Machine-learning estimates, not calculations

| compound | functional | remark | ideal work of separation [J/m2] |
|---|---|---|---|
| Pm-3n Nb3Pt(110) on Pnnm In4Te3(010) | ML-r2SCAN+rVV10 | this method failed a lab check: work of separation | 1.73 |